Estimates for ideal, clean interfaces

With ML-estimated r2SCAN+rVV10, we obtain for P4/mbm RbAlF4(100) on R-3m RbDyS2(10-11) a work of separation W_sep of 0.53 J/m^2.